Calculated results with some random noise added

Within approximate HSE06, Ta_int [+5] in hexagonal La2O3 is found to have a migration barrier (within the (0 0 1) plane) of 2.1 eV.
Within approximate r2SCAN, mobile interstitial Au with charge +1 in BN (zinc-blende) is found to have a migration barrier (in all three dimensions) of 3.5 eV.
Sb migration by the vacancy mechanism in InGaAs2 (P-4m2) (ordered zinc-blende, on As's site, paired with a vacancy of As, charge +1) was studied in approximate r2SCAN, where its migration enthalpy (in all three dimensions) equals 2.41 eV.
Within approximate r2SCAN, the interstitial N atom in the -1 charge state in SrTiO3 (tetragonal) is found to have a hopping barrier for long-range diffusion (in all three dimensions) of 1.52 eV.
Within approximate r2SCAN, Au interstitial with charge +1 in SnO (P4/nmm) (tetragonal) is found to have a migration barrier (within the (0 0 1) plane) of 0.25 eV.
The Ca interstitial carrying total charge +2 in rhombohedral LiTaO3 was studied in approximate r2SCAN (remark: In r2SCAN the search met a form with two or more host atoms on other elements' sites, 3.2 eV under the path's top), where its migration enthalpy (in all three dimensions) equals 4.49 eV.
Co_Ag bound to a nearest-neighbour Ag vacancy in fcc Ag was studied in approximate r2SCAN, where its migration barrier (in all three dimensions) equals 0.27 eV.
Interstitially diffusing Cl in the -1 charge state in Si2N2O (Cmc21) (orthorhombic) was studied in approximate r2SCAN, where its migration barrier (along [0 0 1]) equals 1.27 eV.
Diffusing Ni interstitials in charge state +2 in rutile TiO2 (unpaired electrons: 2) was studied in approximate r2SCAN (remark: By the program's test, r2SCAN's top is a crossing of two electronic states, and not a smooth saddle), where its migration barrier (along [0 0 1]) equals 0.8 eV.
Within approximate r2SCAN, Ar_int [0] in GaP (zinc-blende) is found to have a kinetic barrier to long-range diffusion (in all three dimensions) of 0.84 eV.
Fluorine migration by the interstitial mechanism in Al2O3 (R-3c) (corundum, charge +1) was studied in approximate r2SCAN (remark: At the highest saddle the closed shell isn't the lowest electronic state), where its migration barrier (within the (0 0 1) plane) equals 1.92 eV.
Within approximate r2SCAN, Fe in interstitial configuration, q = 0 in SiC (3C, unpaired electrons: 2) is found to have a kinetic barrier to long-range diffusion (in all three dimensions) of 2.67 eV.
Within approximate HSE06, Ge in interstitial configuration [+2] in zinc-blende BAs (remark: In r2SCAN a form with the displaced host atom further from the guest, or the host further rearranged, lies up to 0.7 eV below the lowest compact form) is found to have a hopping barrier for long-range diffusion (in all three dimensions) of 1.19 eV.
Within approximate r2SCAN, Sn in interstitial configuration in the +2 charge state in MoS2 (P63/mmc) (bulk 2H) (remark: r2SCAN's barrier changed by -0.30 eV from the smaller supercell to the larger, so it may not be converged in the cell's size) is found to have a migration barrier (within the (0 0 1) plane) of 1.26 eV.
Cadmium migration by the vacancy mechanism in MgO (Fm-3m) (rock-salt, on Mg's site, paired with a vacancy of Mg, charge -2) was studied in approximate r2SCAN, where its long-range migration barrier (in all three dimensions) equals 2.24 eV.
Within approximate r2SCAN, vacancy-assisted Pd on Ni sites (with V_Ni) in NiSi (orthorhombic) is found to have a long-range migration barrier (in all three dimensions) of 2.72 eV.
Within approximate r2SCAN, Cu on Zn moving with a neighbouring V_Zn in the -2 charge state in wurtzite ZnO (unpaired electrons: 1) is found to have a migration energy (within the (0 0 1) plane) of 0.66 eV.
Within approximate r2SCAN, migration of interstitial phosphorus in YOF (R-3m) (rhombohedral, charge -1) is found to have a migration barrier (in all three dimensions) of 0.66 eV.
The +1 state of Li interstitial in ZrO2 (P21/c) (monoclinic) was studied in approximate HSE06, where its kinetic barrier to long-range diffusion (within the (1 0 0) plane) equals 1.21 eV.
Within approximate r2SCAN, interstitial aluminum diffusion in CaF2 (Fm-3m) (fluorite-type, charge +1) is found to have a migration energy (in all three dimensions) of 0.8 eV.
Within approximate r2SCAN, Ta-site Pd with an adjacent Ta vacancy in WC-type TaN is found to have a rate-limiting migration barrier (within the (0 0 1) plane) of 2.81 eV.
Cu in interstitial configuration carrying total charge +2 in HfO2 (monoclinic, unpaired electrons: 1) was studied in approximate r2SCAN, where its long-range migration barrier (in all three dimensions) equals 3.06 eV.
Interstitial He diffusion in BeO (P63mc) (wurtzite, charge 0) was studied in approximate r2SCAN, where its diffusion barrier (along [0 0 1]) equals 2.22 eV.
Within approximate r2SCAN, Na migration by the interstitial mechanism in C (Fd-3m) (diamond-cubic, charge +1) is found to have an activation energy for migration (in all three dimensions) of 1.63 eV.
Interstitial Al carrying total charge +3 in zinc-blende ZnTe was studied in approximate HSE06 (remark: In r2SCAN a form with the displaced host atom further from the guest, or the host further rearranged, lies up to 0.5 eV below the lowest compact form), where its energy barrier for diffusion (excluding formation) (in all three dimensions) equals 0.77 eV.
Within approximate HSE06, N_Si + V_Si complex [0] in Si (diamond-cubic, unpaired electrons: 1) (remark: The program warned of excitonic_instability at the lowest form or on the highest hop, so an electronic state may not be the lowest) is found to have a migration barrier (in all three dimensions) of 3.37 eV.
O interstitial in charge state 0 in zinc-blende GaSb was studied in approximate r2SCAN, where its migration barrier (in all three dimensions) equals 0.96 eV.
C(i), q = +4 in Hf0.5Zr0.5O2 in hafnia's polar orthorhombic form, with Hf and Zr in alternate (001) planes was studied in approximate HSE06, where its migration energy (along [1 0 0]) equals 1.08 eV.
Interstitial platinum diffusion in InP (F-43m) (zinc-blende, charge +1, unpaired electrons: 1) was studied in approximate r2SCAN, where its migration energy (in all three dimensions) equals 0.59 eV.
Interstitial Ta in the 0 charge state in WSe2 (bulk 2H, unpaired electrons: 5) was studied in approximate r2SCAN (remark: If the spin changes on the way, to 1 unpaired electrons, the barrier in r2SCAN could be as low as 1.43 eV; If the spin changes on the way, to 3 unpaired electrons, the barrier in r2SCAN in the smaller cell could be as low as 1.36 eV), where its hopping barrier for long-range diffusion (within the (0 0 1) plane) equals 1.68 eV.
Al(i) in charge state +1 in Cu2O (Pn-3m) (cuprite) was studied in approximate HSE06 (remark: The r2SCAN search in the smaller supercell gave a path whose top lies 0.6 eV above this path's highest saddle in that same cell; r2SCAN's barrier changed by +0.35 eV from the smaller supercell to the larger, so it may not be converged in the cell's size; In r2SCAN a form with the displaced host atom further from the guest, or the host further rearranged, lies up to 0.2 eV below the lowest compact form), where its migration barrier (in all three dimensions) equals 0.94 eV.
Diffusing H interstitials with charge +1 in SiGe (ordered zinc-blende) was studied in approximate r2SCAN, where its migration barrier (in all three dimensions) equals 0.54 eV.